Rh₃O₅(OH) in Pmn2₁ by ML-r2SCAN => atomization energy per atom 4.51 eV atom⁻¹
PtP2O5 in P-1 by ML-r2SCAN => atomization energy per atom 5.16 eV atom⁻¹
VInSeS in Cc by ML-r2SCAN => atomization energy per atom 3.94 eV atom⁻¹
Ni₁₂Sn₃Ga in I4₁/amd by ML-r2SCAN => atomization energy per atom 4.45 eV atom⁻¹